According to ML-r2SCAN, orthorhombic Ca3Pd3Sn in Cmcm, No. 63 has a reflectivity (550 nm) of 53.9 %. At the ML-r2SCAN level, orthorhombic ordered Ta3Ge0.25Sn0.75 in Pmmm, No. 47 shows a reflectivity (550 nm) of 54.5 %.